Crystal	Space group	Theory	Remark	Highest zone-center phonon frequency [cm⁻¹]
Ir2Co3Be3Hf2O13	R3c	ML-r2SCAN+U	without LO-TO splitting	888
Pb6Fe2C3O11F2	Amm2	ML-r2SCAN+U	without LO-TO splitting	1608